NbSe2 contact to WSi2N4 monolayer | ML-r2SCAN+rVV10 | work of adhesion W_adh for rigid separation: 0.31 J m⁻²
ScNiIn5 (P4/mmm, tetragonal) | ML-PBEsol + SOC | bulk resistivity at room temperature: 17.9 uOhm cm